{"formula": "K0.5Ag0.5NbO3/Ba0.5Pb0.5TiO3 on CeGaO3(001)", "xc": "an ML model of a dielectric-dependent hybrid + spin-orbit coupling", "remark": "this method failed a lab check", "ΔEv (K0.5Ag0.5NbO3 relative to Ba0.5Pb0.5TiO3) [eV]": -0.54}
{"formula": "β-Al0.5In0.25Ga1.25O3/β-(AlxGa1−x)2O3 (x = 0.625) interface (substrate: β-Al1.25Ga0.75O3(001))", "xc": "an ML model of a dielectric-dependent hybrid + spin-orbit coupling", "remark": "this method failed a lab check", "ΔEv (β-Al0.5In0.25Ga1.25O3 relative to β-Al1.25Ga0.75O3) [eV]": 0.33}
{"formula": "KNbO3/AgTaO3 interface (substrate: KTaO3(001))", "xc": "an ML model of a dielectric-dependent hybrid + spin-orbit coupling", "remark": "this method failed a lab check", "ΔEv (KNbO3 relative to AgTaO3) [eV]": -0.43}
{"formula": "LaxY1−xInO3 (x = 0.5)/Ba0.5Ca0.5Hf0.75Ge0.25O3 interface (substrate: KTaO3(001))", "xc": "an ML model of a dielectric-dependent hybrid + spin-orbit coupling", "remark": "this method failed a lab check", "ΔEv (La0.5Y0.5InO3 relative to Ba0.5Ca0.5Hf0.75Ge0.25O3) [eV]": 0.61}
{"formula": "CaTiO3/SrTiO3 interface (substrate: SrTiO3(001))", "xc": "an ML model of a dielectric-dependent hybrid + spin-orbit coupling", "remark": "this method failed a lab check", "ΔEv (CaTiO3 relative to SrTiO3) [eV]": -0.21}
{"formula": "SrZrO3/KTaO3 interface (substrate: Ca0.5Pb0.5ZrO3(001))", "xc": "an ML model of a dielectric-dependent hybrid + spin-orbit coupling", "remark": "this method failed a lab check", "ΔEv (SrZrO3 relative to KTaO3) [eV]": -0.45}
{"formula": "β-Al1.5In0.5O3/β-Ga2O3 on β-AlGaO3(010)", "xc": "an ML model of a dielectric-dependent hybrid + spin-orbit coupling", "remark": "this method failed a lab check", "ΔEv (β-Al1.5In0.5O3 relative to β-Ga2O3) [eV]": -0.19}
{"formula": "CaxPb1−xHfO3 (x = 0.5)/LaAlxLu1−xO3 (x = 0.5) interface (substrate: KTaO3(001))", "xc": "an ML model of a dielectric-dependent hybrid + spin-orbit coupling", "remark": "this method failed a lab check", "ΔEv (Ca0.5Pb0.5HfO3 relative to LaAl0.5Lu0.5O3) [eV]": 0.82}
{"formula": "LaInxLu1−xO3 (x = 0.25)/LaxBi1−xScO3 (x = 0.5) interface (substrate: BaHf0.25Ti0.75O3(001))", "xc": "an ML model of a dielectric-dependent hybrid + spin-orbit coupling", "remark": "this method failed a lab check", "ΔEv (LaIn0.25Lu0.75O3 relative to La0.5Bi0.5ScO3) [eV]": -0.35}
{"formula": "PbZrxHf1−xO3 (x = 0.25)/BaTiO3 interface (substrate: PrScO3(001))", "xc": "an ML model of a dielectric-dependent hybrid + spin-orbit coupling", "remark": "this method failed a lab check", "ΔEv (PbZr0.25Hf0.75O3 relative to BaTiO3) [eV]": 0.52}
{"formula": "CaTiO3/La0.5Y0.5LuO3 on BaTiO3(001)", "xc": "an ML model of a dielectric-dependent hybrid + spin-orbit coupling", "remark": "this method failed a lab check", "ΔEv (CaTiO3 relative to La0.5Y0.5LuO3) [eV]": -0.35}
{"formula": "LaAlO3/PbTiO3 interface (substrate: LSAT(001))", "xc": "an ML model of a dielectric-dependent hybrid + spin-orbit coupling", "remark": "this method failed a lab check", "ΔEv (LaAlO3 relative to PbTiO3) [eV]": -1.25}